Estimated by a model fitted to DFT

{"formula": "ZnTe", "sg": "F-43m, no. 216", "case": "V_Zn-mediated Nb_Zn diffusion, zinc-blende, q=-1", "xc": "surrogate DFT (r2SCAN)", "migration barrier [eV]": 1.57}
{"formula": "Si-I", "case": "Pd-Sn pair (Pd_Si–Sn_Si)", "xc": "surrogate hybrid DFT (HSE06)", "complex binding energy (p-type limit, EF = Ev, energy released on pairing) [eV]": 0.24}
{"formula": "h-BN", "case": "Ti-Fe pair (Ti_B–Fe_i)", "xc": "ML-estimated hybrid DFT (HSE06)", "complex binding energy (Ti_B⁰ + Fe_i⁰ ⇌ (Ti_B–Fe_i)⁰, energy released on pairing) [eV]": 1.48}
{"formula": "wurtzite ZnO", "sg": "P63mc", "case": "Mg on Zn's site next to interstitial Na", "xc": "estimated hybrid DFT (HSE06)", "complex binding energy (Mg_Zn⁰ + Na_i¹⁺ ⇌ (Mg_Zn–Na_i)¹⁺, energy released on pairing) [eV]": 0}
{"formula": "2H-WSe2", "sg": "P63/mmc", "case": "interstitial Mn next to interstitial O", "xc": "estimated hybrid DFT (HSE06)", "complex binding energy (Mn_i¹⁺ + O_i²⁻ ⇌ (Mn_i–O_i)¹⁻, energy released on pairing) [eV]": 1.27}
{"formula": "HfO2", "sg": "Pca2_1, no. 29", "case": "K-Si pair (K_Hf–Si_Hf)", "xc": "ML-estimated hybrid DFT (HSE06)", "complex binding energy (K_Hf³⁻ + Si_Hf⁰ ⇌ (K_Hf–Si_Hf)³⁻, energy released on pairing) [eV]": 1.24}
{"formula": "beta-Si3N4", "sg": "P6_3/m, no. 176", "case": "B-vacancy pair (B_Si–V_Si)", "xc": "estimated hybrid DFT (HSE06)", "complex binding energy (B_Si⁰ + V_Si⁰ + h⁺ ⇌ (B_Si–V_Si)¹⁺, energy released on pairing) [eV]": 1.69}
{"formula": "4H-SiC", "sg": "P63mc", "case": "Cl on C's site next to Cl on Si's site", "xc": "ML-estimated hybrid DFT (HSE06)", "remark": "shallow levels aren't counted", "(2+/3+) charge transition level above the VBM [eV]": 0.82}